Machine-learning estimates, not calculations

Within ML-r2SCAN+rVV10, monoclinic Nb₂Se₃(101̄)/tetragonal La₂O₂Te(101) (remark: this method failed a lab check: work of separation) is found to have a work of separation per unit area of 0.57 J m⁻².
orthorhombic Nb₂C(100)/hexagonal TiB₂(101̄1) was studied in ML-r2SCAN+rVV10, where its work of separation per unit area equals 3.43 J m⁻².
Within ML-r2SCAN+rVV10, hexagonal Pr(0001)/perovskite YScO₃(001) (remark: this method failed a lab check: work of separation) is found to have a work of separation per unit area of 1.44 J m⁻².
Within ML-r2SCAN+rVV10, orthorhombic CoB(001)/orthorhombic ScGe(001) is found to have a work of separation per unit area of 3.38 J m⁻².
CsCl-type PrCd(110)/tetragonal InGaP₂(100) [zincblende (110)] was studied in ML-r2SCAN+rVV10 (remark: this method failed a lab check: work of separation), where its work of separation per unit area equals 2.16 J m⁻².
HfO₂(010) (Pbca)/cubic Rb₂SnCl₆(100) was studied in ML-r2SCAN+rVV10, where its work of separation per unit area equals 0.38 J m⁻².
cubic ZrB₁₂(111)/fluorite-type NiSi₂(111) was studied in ML-r2SCAN+rVV10, where its work of separation per unit area equals 2.79 J m⁻².
Within ML-r2SCAN+rVV10, L12 ThRh₃(100)/cubic ScPt₃(100) is found to have a work of separation per unit area of 5.41 J m⁻².
Within ML-r2SCAN+rVV10, tetragonal Nb₄O₅(201)/hexagonal TaS₂(0001) is found to have a work of separation per unit area of 1.69 J m⁻².
β′-NbRu(101)/SnSe(111) (Cmcm) was studied in ML-r2SCAN+rVV10 (remark: this method failed a lab check: work of separation), where its work of separation per unit area equals 2.54 J m⁻².
orthorhombic ScGe(111)/rhombohedral Ca₂PI(101̄4) was studied in ML-r2SCAN+rVV10 (remark: this method failed a lab check: work of separation), where its work of separation per unit area equals 0.89 J m⁻².
Within ML-r2SCAN+rVV10, P-3m1 BaMg2Sb2(10-11) on Fddd RuGa2(111) is found to have a work of separation per unit area of 1.33 J m⁻².
Within ML-r2SCAN+rVV10, hexagonal ScTe(101̄1)/tetragonal CuAu(001) is found to have a work of separation per unit area of 2.47 J m⁻².
Within ML-r2SCAN+rVV10, rhombohedral BaSnF₆(112̄0)/rhombohedral Cs₂O(0001) is found to have a work of separation per unit area of 0.46 J m⁻².
orthorhombic Ru₅Si₃(110)/perovskite KMgH₃(110) was studied in ML-r2SCAN+rVV10 (remark: this method failed a lab check: work of separation), where its work of separation per unit area equals 2.24 J m⁻².
monoclinic NbTe₂(201̄)/cubic LaN(100) was studied in ML-r2SCAN+rVV10 (remark: this method failed a lab check: work of separation), where its work of separation per unit area equals 0.85 J m⁻².